| Compound | Space group | System | Method | Result |
|---|---|---|---|---|
| (01-11) trigonal CaLiMgNaP2 surface | P3m1 | from the bulk band edges | ML-HSE | E_vac − E_VBM 3.6 eV |
| monoclinic CsF18Li3Na2Tl4 | P2_1/m | - | ML-r²SCAN | effective mass of holes 11 m_0 |